Rough figures, taken from calculations and perturbed at random.

Applied to the Al(Sr) alloy at 500 K, approximate DFT-r2SCAN gives the segregation energy at the deepest site as about -2.6 eV.
Note that the approximate DFT-r2SCAN segregation energy at the deepest site for the Pd(Y) alloy at 750 K is about -0.62 eV.
For the Mo(Ga) alloy at 700 K, the segregation energy at the deepest site expected from approximate DFT-r2SCAN is -0.99 eV.
At the approximate DFT-r2SCAN level, the segregation energy at the deepest site for the Cu(Sn) alloy at 650 K is -1.24 eV.
Estimated segregation energy at the deepest site for the Cu(As) alloy at 800 K (approximate DFT-r2SCAN): about -0.9 eV.
